Surrogate-model predictions for real and hypothetical materials (not first-principles results):

ML-r2SCAN+rVV10 predicts that amorphous SiLiBOx (Si:Li:B = 65:22:13) (remark: a learned potential made the glass) has an E-modulus of 60 GPa.
ML-r2SCAN meta-GGA gives SbKr₃F₁₁ (P1̄) an effective hole mass of 15.8 m0.